Surrogate-model predictions

When the LaPd3(100) (Pm-3m)/PdSi(011) (Pnma) interface is calculated with ML-estimated r2SCAN+rVV10, the work of separation is 3.42 J m-2. We ran ML-estimated r2SCAN+rVV10 on a Ce(001) coating on AlPO4(10−12) (remark: this method failed a lab check: a work of adhesion's change between two substrates) and found that its work of separation is 1.61 J m-2. When R-3m Sb2Te3(0001) on F-43m ZnS(111)A is calculated with ML-estimated r2SCAN+rVV10, the work of separation is 0.28 J m-2. When the TmTl(100) (Pm-3m)/Cr5B3(112) (I4/mcm) interface is calculated with ML-estimated r2SCAN+rVV10, the work of separation is 3.71 J m-2. We ran ML-estimated r2SCAN+rVV10 on an Al(001) coating on Mo-terminated Mo3Si(110) (remark: this method has passed no lab check, and failed one on pairs that react) and found that its work of separation is 4.43 J m-2. We ran ML-estimated r2SCAN+rVV10 on the HfRu(100) (Pm-3m)/Ni3Sn4(20-1) (C2/m) interface and found that its work of separation is 3.43 J m-2. We ran ML-estimated r2SCAN+rVV10 on the RbLuO2(10-14) (R-3m)/InN(10-10) (P6_3mc) interface and found that its work of separation is 0.98 J m-2. We ran ML-estimated r2SCAN+rVV10 on the ZrRu(100) (Pm-3m)/Ni3C(01-12) (R-3c) interface and found that its work of separation is 4.59 J m-2. We ran ML-estimated r2SCAN+rVV10 on the MnGa(001) (P4/mmm)/TiB2(0001) (P6/mmm) interface and found that its work of separation is 5.67 J m-2. When the MgPd(110) (Pm-3m)/Pd4Se(001) (P-42_1c) interface is calculated with ML-estimated r2SCAN+rVV10, the work of separation is 3.06 J m-2. When I4/mmm NbGa3(101) on Pm-3m LuPd(100) is calculated with ML-estimated r2SCAN+rVV10, the work of separation is 3.06 J m-2. When the ZrMo2(111) (Fd-3m)/Co2B(110) (I4/mcm) interface is calculated with ML-estimated r2SCAN+rVV10, the work of separation is 5.07 J m-2. When Fm-3m TiN(100) on C2/m NbAs2(20-1) is calculated with ML-estimated r2SCAN+rVV10, the work of separation is 1.31 J m-2. We ran ML-estimated r2SCAN+rVV10 on Pnma IrSi(010) on R3m MoS2(0001) (remark: this method failed a lab check: work of separation) and found that its work of separation is 1.48 J m-2. When the AlTi4N3(0001) (P6_3/mmc)/BaZnO2(0001) (P3_121) interface is calculated with ML-estimated r2SCAN+rVV10 (remark: this method failed a lab check: work of separation), the work of separation is 1.8 J m-2. When the Cu(100) (Fm-3m)/MgMoN2(0001) (P6_3/mmc) interface is calculated with ML-estimated r2SCAN+rVV10 (remark: this method failed a lab check: work of separation), the work of separation is 2.16 J m-2. When Pnma IrSi(010) on P63/mmc Sr(0001) is calculated with ML-estimated r2SCAN+rVV10, the work of separation is 2.54 J m-2. We ran ML-estimated r2SCAN+rVV10 on Fd-3m LaRu2(100) on R-3m CdCN2(01-12) (remark: this method failed a lab check: work of separation) and found that its work of separation is 1.64 J m-2. When the IrO2(100) (P4_2/mnm)/KHgF3(110) (Pm-3m) interface is calculated with ML-estimated r2SCAN+rVV10 (remark: this method failed a lab check: work of separation), the work of separation is 1.77 J m-2. We ran ML-estimated r2SCAN+rVV10 on Cmcm VB(010) on Pm-3m RbCaF3(100) (remark: this method failed a lab check: work of separation) and found that its work of separation is 0.81 J m-2. We ran ML-estimated r2SCAN+rVV10 on Ca(001) on WSi2(110) (molybdenum disilicide structure) (remark: this method has passed no lab check, and failed one on pairs that react) and found that its work of separation is 2.13 J m-2. We ran ML-estimated r2SCAN+rVV10 on the BaMoO4(001) (I4_1/a)/CuAlO2(10-10) (P6_3/mmc) interface and found that its work of separation is 0.63 J m-2. When Pnma YScO3(110) on R-3 ZnPdF6(01-12) is calculated with ML-estimated r2SCAN+rVV10, the work of separation is 1.53 J m-2. When I4/mmm ZrAl3(001) on Fm-3m PaAs(100) is calculated with ML-estimated r2SCAN+rVV10, the work of separation is 2.33 J m-2. When the Zn(0001) (P6_3/mmc)/BAs(111)B (F-43m) interface is calculated with ML-estimated r2SCAN+rVV10 (remark: this method failed a lab check: work of separation), the work of separation is 1.75 J m-2. When an Ag(001) coating on OsB2(210) is calculated with ML-estimated r2SCAN+rVV10 (remark: this method has passed no lab check, and failed one on pairs that react), the work of separation is 2.19 J m-2. When P6/mmm YB2(10-11) on Pm-3m NiAl(110) is calculated with ML-estimated r2SCAN+rVV10, the work of separation is 2.55 J m-2. We ran ML-estimated r2SCAN+rVV10 on the LaZn(110) (Pm-3m)/W(100) (Im-3m) interface and found that its work of separation is 3.88 J m-2. When an Ag(001) coating on polar orthorhombic hafnia-structured HfO2(100) is calculated with ML-estimated r2SCAN+rVV10 (remark: this method failed a lab check: a work of adhesion's change between two substrates), the work of separation is 0.73 J m-2. When the BaMgF4(010) (Cmc2_1)/SrSnO3(001) (Pnma) interface is calculated with ML-estimated r2SCAN+rVV10, the work of separation is 0.99 J m-2. We ran ML-estimated r2SCAN+rVV10 on the PbBrF(001) (P4/nmm)/Ca2Ge(100) (Pnma) interface and found that its work of separation is 0.43 J m-2. We ran ML-estimated r2SCAN+rVV10 on the MoO2(010) (P2_1/c)/TiAl3(112) (I4/mmm) interface and found that its work of separation is 2.77 J m-2.